Machine-learning estimates (not simulated directly):

Calculations on the (0001) surface of Ba3Bi2Te2S4 (R-3m) with ML-r2SCAN+rVV10 yield an IP of 5.96 eV.